Calculated results with some random noise added

monoclinic HfO2, nearest-neighbour configuration of one Nb atom in place of a host Hf atom and the O vacancy by approximate HSE06 => E(0/-1) − E_VBM 4.59 eV